# Machine-learning estimates for real and hypothetical materials (not first-principles results)

We ran ML-r2SCAN on a learned potential's paths on N<sub>i</sub> diffusion in HfTiN in No. 194 (path: the easiest) and found that its diffusion energy barrier is 1.70 eV.

When In vacancy hopping in InAlO<sub>3</sub> in No. 194 (ion charge: 3, path: the easiest) is calculated with ML-HSE06 on a learned potential's paths, the diffusion energy barrier is 2.42 eV.